Surrogate-model predictions

GaAs, Mn_Ga–V_Ga pair, q = -4, zinc-blende by ML-HSE06 -> long-range migration barrier 2.05 eV
ZnO (space group P63mc), Ti interstitial, q = +2, wurtzite by ML-estimated r2SCAN -> migration barrier 1.1 eV
Cu2O (space group Pn-3m), interstitial tin diffusion, cuprite, charge 0 by estimated r2SCAN -> migration barrier 0.46 eV
ZrO2, As_O–V_O pair, q = -1, monoclinic by ML-predicted HSE06 -> activation energy for migration 3.03 eV
bulk 2H-MoS2, +3 state of mobile interstitial Ta by ML-estimated HSE06 -> rate-limiting migration barrier 1.57 eV
CdTe, substitutional S on the Te sublattice diffusing with a Te vacancy in the +1 charge state, zinc-blende by ML-estimated r2SCAN -> diffusion barrier 1.41 eV
ZnSe, Mo(i) with charge 0, zinc-blende by estimated r2SCAN -> migration barrier 0.98 eV
SiC (space group P63mc), Ni migration by the vacancy mechanism, 4H, on C's site, paired with a vacancy of C, charge +2 by surrogate HSE06 -> hopping barrier for long-range diffusion 5.07 eV
ZnS (space group F-43m), mobile interstitial Zr with charge +2, zinc-blende by surrogate HSE06 -> kinetic barrier to long-range diffusion 1.25 eV
zinc-blende BAs, Cu_i^+2 by ML-r2SCAN -> migration barrier 1.28 eV
CaF2 (space group Fm-3m), bromine hopping via vacancies, fluorite-type, on F's site, paired with a vacancy of F, charge +3 by ML-estimated HSE06 -> kinetic barrier to long-range diffusion 1.98 eV
TiC, Ti-site Zn with an adjacent Ti vacancy, rock-salt by surrogate r2SCAN -> migration barrier 4.79 eV
TiO2 (space group I41/amd), interstitial phosphorus diffusion, anatase, charge -1 by ML-estimated r2SCAN -> diffusion barrier 1.38 eV
HfO2 (space group Pca21), Mn migration by the interstitial mechanism, polar orthorhombic, charge +1 by ML-predicted r2SCAN -> diffusion barrier 2.38 eV
fluorite-type NiSi2, Br on Ni moving with a neighbouring V_Ni by ML-predicted r2SCAN -> migration barrier 3.04 eV
zinc-blende ZnTe, +1 state of Al interstitial by ML-estimated r2SCAN -> migration enthalpy 1.03 eV